Learned estimates of DFT results for real and hypothetical materials.

Formula  Space group  Theory  Estimated bandgap energy [eV]
Ca6ThO8 (calcium thorium oxide)  Fm-3m  ML-HSE  5.4
Ta3Te2Se4  P3m1  ML-HSE  0.0
Ca2Ag3F7 (calcium silver fluoride)  Cmc2_1  ML-HSE  3.4
Cs4BeTlHgBr11  P312  ML-HSE  1.9